Surrogate-model predictions

At the ML-estimated HSE06 level, the calcium–vacancy pair moving on the gallium sublattice in zinc-blende gallium(III) antimonide (-2 charge state) shows a migration barrier of 2.12 eV.
At the ML-predicted HSE06 level, the iron–vacancy pair moving on the gallium sublattice in zinc-blende gallium monoarsenide (-3 charge state) shows a migration barrier of 2.04 eV.
At the estimated HSE06 level, Si migration by the vacancy mechanism in C in Fd-3m (diamond-cubic, on C's site, paired with a vacancy of C, charge +1) shows a migration barrier of 7.64 eV.
At the estimated HSE06 level, Mg on Si's site next to interstitial Si in 4H-SiC in P63mc (remark: shallow levels aren't counted) shows an E(+2/0) - E_VBM of 0.66 eV.